Predictions of a model fitted to DFT for known or invented materials.

ML-DFT-r2SCAN run on Ca dissolved in Co (hcp) at 800 K finished: Gibbs energy of GB segregation = -1.34 eV
ML-r2SCAN with HSE06 band edges run on PrYO₃ (space group No. 62), Ge_Y, at the chemical potential limit most favorable to the defect (remark: further charges may be stable) finished: formation energy with the Fermi level at midgap = 1.18 eV
ML-r2SCAN with HSE06 band edges run on yttrium sesquioxide (space group No. 70), Cl_O (remark: further charges may be stable) finished: (+/0) level relative to the valence band maximum = 4.87 eV
ML-r2SCAN+rVV10 run on a-Hf₀.₈₉Ti₀.₀₇Al₀.₀₄Ox (remark: a learned potential made the glass) finished: mass density ρm = 8.98 g cm⁻³
ML-DFT-r2SCAN run on Mg₃ScN₃ (space group No. 162) finished: electronic part of the relative permittivity (εel) = 6.08
ML-r2SCAN with HSE06 band edges run on CsK₂As (space group No. 55), v_As, at the chemical potential limit most favorable to the defect (remark: further charges may be stable) finished: formation energy with the Fermi level at midgap = 0.32 eV
ML-r2SCAN, quasi-harmonic to first order run on MgGa₂NiGeO₈ (space group No. 64) finished: average linear CTE at 300 K (r2SCAN) = 6.0 ×10⁻⁶ K⁻¹
ML-DFT-r2SCAN run on indium mononitride (111) (space group No. 225) finished: IP = 5.38 eV
ML-DFT-r2SCAN run on PtGe (space group P63/mmc) finished: bulk elastic modulus = 164 GPa
ML-HSE06 + SOC run on GaN/In₀.₁₂₅Al₀.₂₅Ga₀.₆₂₅N heterostructure, (0001) orientation, at the in-plane lattice constant of ZnO (remark: this method failed a lab check) finished: valence-band edge of GaN above that of In₀.₁₂₅Al₀.₂₅Ga₀.₆₂₅N = 0.07 eV
ML-r2SCAN+rVV10 run on amorphous Sn81Zr19 oxide (remark: a learned potential made the glass) finished: mass density ρm = 6.33 g cm⁻³
ML-r2SCAN+rVV10 run on NiAl (110) bonded to orthorhombic perovskite-structured YAlO₃ (010) (remark: this method failed a lab check) finished: work of interfacial separation per unit area = 2.07 J/m2